Surrogate-model predictions

Compound, Space group, Case, Functional, Remark, Result
monoclinic HfO2, -, La on Hf's site next to Te on O's site, surrogate HSE06, shallow levels aren't counted, (+3/+1) level measured from the valence band maximum 1.53 eV
wurtzite GaN, P63mc, Ga_i-H_i complex, surrogate HSE06, shallow levels aren't counted, ε(+2/0) above the valence band maximum 2.55 eV